Estimated by a model fitted to DFT

## P63/mmc Ti2AlN(0001)/Cmc21 Rb2Se3(110) stack
surrogate r2SCAN+rVV10 results
remark: this method failed a lab check: work of separation
ideal work of separation: 2.3 J/m2

## R-3c gallium oxide (01-12)/P4/mbm rubidium tetrafluoroaluminate (001) stack
surrogate r2SCAN+rVV10 results
ideal work of separation: 0.3 J/m2